Machine-learning estimates, not calculations

## orthorhombic Ni2Ge(001) with a tetragonal InBi(102) overlayer
surrogate r2SCAN+rVV10 results
interface separation energy: 2.38 J/m2